Learned estimates of DFT results for known or invented materials:

Q: What does ML-r2SCAN+rVV10 give for W(110) on Ga2O3(010) (β-gallia structure) (remark: this method failed a lab check)?
A: The work of separation is 3.05 J/m².

Task: estimate the ML-r2SCAN+rVV10 result for bilayer TeO2 (remark: this method failed a lab check).
Answer: work of separation 0.448 J/m²

Q: What does ML-r2SCAN+U give for a (110)-oriented SnSiO4 surface (space group C2221, #20)?
A: The ionization potential is 8.07 eV.

Task: estimate the ML-r2SCAN with HSE06's shift result for amorphous Pd50Al50 oxide (remark: a learned potential made the glass; this method failed a lab check).
Answer: predicted band gap energy by the Tauc method 3.45 eV